Values estimated by a neural network (not first-principles results):

Calculations on Lu2ScAg3Se3S3 in Pccm (absolute temperature 300 K) with ML-r²SCAN yield a κL along c of 0.6 W m-1 K-1.
With ML-r²SCAN+rVV10, we obtain for Al5CoTe10Se3 in C2/m (absolute temperature 300 K) a κL along c of 0.9 W m-1 K-1.
Calculations on Al2UO6 in P-31m (at 300 K) with ML-r²SCAN yield a κL along c of 16 W m-1 K-1.
Calculations on LaGaSb2Se2S4 in Cmc21 (at 300 K) with ML-r²SCAN yield a κL along c of 0.7 W m-1 K-1.
With ML-r²SCAN+U, we obtain for Sc4Al2VMoO12 in R3 (absolute temperature 300 K) a κL along c of 12 W m-1 K-1.
Calculations on Ag2MgSiSe2S2 in C2 (absolute temperature 300 K) with ML-r²SCAN yield a κL along c of 0.5 W m-1 K-1.
Calculations on Ce3HgAlS7 in P63 (absolute temperature 300 K) with ML-r²SCAN yield a κL along c of 1.4 W m-1 K-1.
With ML-r²SCAN, we obtain for La3AgO6 in P2/m (absolute temperature 300 K) a κL along c of 4 W m-1 K-1.
With ML-r²SCAN+rVV10, we obtain for C6H4Ag2N2O5 in P21/c (absolute temperature 300 K) a κL along c of 1.2 W m-1 K-1.
Calculations on Be2Si4B15C5 in C2/m (absolute temperature 300 K) with ML-r²SCAN yield a κL along c of 51 W m-1 K-1.
With ML-r²SCAN, we obtain for TeS4O14 in P21/c (at 300 K) a κL along c of 0.9 W m-1 K-1.
With ML-r²SCAN+rVV10, we obtain for LaAgSnTe3 in P21/m (absolute temperature 300 K) a κL along c of 0.7 W m-1 K-1.
Calculations on Sm5Te2Se3F5 in P-4 (at 300 K) with ML-r²SCAN+rVV10 yield a κL along c of 1.9 W m-1 K-1.
Calculations on K28NbCd14Sn8IrPb7 in P21/c (absolute temperature 300 K) with ML-r²SCAN+rVV10 yield a κL along c of 0.5 W m-1 K-1.
With ML-r²SCAN+rVV10, we obtain for Zn4Ga2Si3Ge3As12 in P-1 (absolute temperature 300 K) a κL along c of 12 W m-1 K-1.
Calculations on Rb6CuMo3F18 in Cmm2 (absolute temperature 300 K) with ML-r²SCAN+U yield a κL along c of 0.6 W m-1 K-1.
Calculations on BaFeRhO6 in P312 (absolute temperature 300 K) with ML-r²SCAN+U yield a κL along c of 3.2 W m-1 K-1.
Calculations on Sc2LaRuO6 in C2/m (absolute temperature 300 K) with ML-r²SCAN yield a κL along c of 7 W m-1 K-1.
Calculations on Sc2MgGeO6 in R-3 (absolute temperature 300 K) with ML-r²SCAN yield a κL along c of 8 W m-1 K-1.
With ML-r²SCAN+rVV10, we obtain for Hg2SiF5 in Cm (absolute temperature 300 K) a κL along c of 1.3 W m-1 K-1.
With ML-r²SCAN+rVV10, we obtain for Sr8Te7W2Se2S3 in P-1 (absolute temperature 300 K) a κL along c of 1.4 W m-1 K-1.
Calculations on CuCaNbO4 in P4/mmm (absolute temperature 300 K) with ML-r²SCAN yield a κL along c of 1.5 W m-1 K-1.
Calculations on Bi2MgTiO6 in R-3 (absolute temperature 300 K) with ML-r²SCAN yield a κL along c of 2.0 W m-1 K-1.
With ML-r²SCAN, we obtain for Ca3SmAuS6 in C2/c (absolute temperature 300 K) a κL along c of 1.5 W m-1 K-1.
Calculations on Ag2ZnIn2O5 in Cm (at 300 K) with ML-r²SCAN yield a κL along c of 3.5 W m-1 K-1.
With ML-r²SCAN, we obtain for La3Ta4In3S6O13 in P3m1 (at 300 K) a κL along c of 2.2 W m-1 K-1.
Calculations on BaRa2CaS4 in P2/m (absolute temperature 300 K) with ML-r²SCAN+rVV10 yield a κL along c of 2.8 W m-1 K-1.
Calculations on CsMnSb in P4/nmm (absolute temperature 300 K) with ML-r²SCAN+rVV10 yield a κL along c of 1.0 W m-1 K-1.
With ML-r²SCAN+rVV10, we obtain for MgIn2Te4 in R-3m (absolute temperature 300 K) a κL along c of 1.0 W m-1 K-1.
Calculations on Hg4BeSe5 in P3m1 (absolute temperature 300 K) with ML-r²SCAN+rVV10 yield a κL along c of 0.4 W m-1 K-1.
With ML-r²SCAN+rVV10, we obtain for WTe2 in R3m (absolute temperature 300 K) a κL along c of 1.7 W m-1 K-1.
With ML-r²SCAN, we obtain for YAgSeS in Cmm2 (at 300 K) a κL along c of 1.5 W m-1 K-1.